Estimates, from a fitted model

For each compound: ML-estimated fusion temperature [K]; ML-estimated Debye temperature θ_D [kelvins]; ML-estimated energy of formation [eV atom⁻¹]; ML-estimated Youngs modulus [GPa]
NiO2 | 1279, 472, -0.77, 140
Cd2Si | 854, 273, 0.02, 80
Ag2HgSiS4 (I-42m) | 1128, 209, -0.42, 48
La11Ho5Se24 (P1) | 1852, 233, -2.20, 78
Cl0.92Br0.08 | 192, 149, -0.15, 11
RbIn2Ag3Te5 | 915, 138, -0.43, 29
Sn2Te5 (R-3m) | 808, 152, -0.19, 33
CsBaF3 | 1282, 220, -3.64, 42